Estimates, from a fitted model

Chapter 3 focuses on Li$_2$Cu$_3$Si$_4$O$_{12}$, with an ML-estimated average volume per atom of 11.24 Å³.
Caption: Ag$_{6.93}$Li$_{0.07}$Te$_4$ unit cell. ML-estimated volume per atom: 23 Å³.